These calculated values have been blurred a little, so none is exact

beta-gallium oxide (C2/m, #12), nearest-neighbor Hf(Ga)–Ti(Ga) pair
functional: approximate HSE06
(2+/1+) double donor level above the valence band: 3.81 eV